Surrogate-model predictions for possibly hypothetical materials (not calculations)

non-crystalline Si0.66La0.27B0.07O1.696N0.089 / ML-r2SCAN+rVV10 (remark: a learned potential made the glass) / formation energy -3.1 eV/atom
P63/mmc LaSeF(10-10) on Cmcm TlAgO(110) / ML-r2SCAN+rVV10 with HSE06 band edges / valence offset (film less substrate) -0.5 eV
cubic Co-Ti-Sn compound Co2TiSn (space group Fm-3m, cubic), Sn/Ti site exchange, charge: 0 / ML-DFT (r2SCAN) / energy to exchange two nearby atoms 2.3 eV
Ni (space group P63/mmc), dilute Mg solute / ML-DFT (r2SCAN) / heat of solution from its element 0.0 eV
amorphous SiO2/HfO2 stack with an oxide layer whose cations are 75% scandium and 25% titanium / ML-DFT (r2SCAN) (remark: a learned potential made the glass; this method failed a lab check; the HfO2 is largely crystalline) / threshold shift -0.08 V
hexagonal CuGd2GePd2Sm (space group P-6m2, hexagonal) / ML-DFT (r2SCAN) / resistivity at 300 K 59 μΩ cm
amorphous La66Pb28S6 oxide / ML-r2SCAN with HSE06's shift (remark: a learned potential made the glass; this method failed a lab check) / estimated Tauc gap 3.1 eV
amorphous Si88Al12 oxide / an ML model of a learned potential / density 2.2 g/cm³
monoclinic SrMgF4 (strontium magnesium fluoride) (space group C2/c, monoclinic) / ML-r2SCAN and HSE06 / electronic permittivity 2.0
monoclinic Cl2FI4Na4Ni (space group P21/c, monoclinic) / ML-r2SCAN+rVV10 (remark: without LO-TO splitting) / top optical phonon 331 cm⁻¹
orthorhombic La-Zn-Bi compound La6ZnBi2 (space group Amm2, orthorhombic) / ML-DFT (r2SCAN) / plasma frequency 1.7 eV
crystalline CuZn on amorphous alumina / ML-DFT (r2SCAN) (remark: a learned potential made the glass) / unrelaxed work of separation 0.8 J/m²